Estimates, from a fitted model

# ML-estimated Debye temperature [kelvins]; ML-estimated Young modulus [GPa]; ML-estimated isotropic shear modulus [GPa]; ML-estimated bulk modulus K [GPa]; ML-estimated thermal conductivity [W/(m K)]
Ta2Ir: 280, 280, 104, 278, 12.3
PPtSb: 360, 230, 94, 189, 14.8
Co2CsP2: 300, 100, 39.2, 56, 15.4
NbPbS2: 190, 68, 25.9, 69, 9.4
SbN5O14: 240, 24, 9.3, 14.2, 2.00
Cu0.745Ag0.023Ni0.192Cr0.04: 350, 150, 56, 153, 61
Ni6P7PrSr3: 330, 120, 46.6, 82, 14.3
EuO3Yb: 380, 180, 68, 149, 4.25
AuKSb: 170, 37, 14.2, 27.5, 1.28
BiMn2Se6Zn: 200, 49, 19.1, 41.4, 0.94
Nb0.6Re0.4: 360, 280, 106, 247, 66
Au2Mg: 190, 75, 27.8, 108, 129
La0.82Er0.18MnB: 290, 100, 38.7, 73, 3.65
Al6Ho6Pt13Tb: 240, 140, 52, 150, 16.2
NdBa13: 110, 14, 5.8, 9.8, 4.33
Cr0.46Ru0.54: 450, 290, 109, 249, 19.4
YDySSeO (P4/nmm): 280, 110, 42.0, 86, 2.70
Ca4TlYb: 180, 29, 11.6, 24.7, 6.4
Ni0.09Au0.91: 170, 90, 31.2, 169, 110
BI3Li2: 160, 25, 10.0, 17.7, 0.89
HfVW: 270, 160, 59, 183, 19.3
As2Sr: 240, 59, 24.1, 41.6, 1.23
Ni0.88Co0.12S2: 420, 130, 53, 87, 4.50
CaCu2S4Sn: 260, 52, 19.3, 57, 1.59
Al0.99Mo0.01Te: 200, 39, 15.8, 28.9, 7.9
Sn1.7Mg0.3Pt: 230, 110, 39.2, 114, 30.2
EuPt2B2C: 320, 210, 83, 174, 12.3
Sr14MnBi11 (I41/acd): 160, 45, 18.0, 35.4, 0.76
Ti0.32Sn0.68PbO3: 320, 130, 52, 106, 1.95
CaCo2Si1.9Ge0.1: 480, 190, 79, 106, 37.3
V1.4Ru0.6: 500, 290, 109, 229, 47.8
H4HfLiN3: 410, 80, 33.9, 44.8, 2.30